# Machine-learning estimates (not simulated directly)

When the interface of AlGaAs (Al fraction 0.6875) with Al₀.₃₁₂₅Ga₀.₆₈₇₅As₀.₆₂₅P₀.₃₇₅, strained to GaP (001) is calculated with ML-HSE06+SOC (remark: this method failed a lab check), the ΔE_c (Al₀.₃₁₂₅Ga₀.₆₈₇₅As₀.₆₂₅P₀.₃₇₅ relative to Al₀.₆₈₇₅Ga₀.₃₁₂₅As) is 0.18 eV.